Estimates for ideal, clean interfaces

Compound & Method & Remark & Work of separation (WoS) [J m⁻²] \\
\hline
film of Fm-3m Au (111) on C2/c LaNbO4 (22-1) & ML-r2SCAN+rVV10 & this method failed a lab check: work of separation & 0.81 \\
film of P-6m2 ZrTe (10-10) on Fm-3m Co (111) & ML-r2SCAN+rVV10 & - & 1.48 \\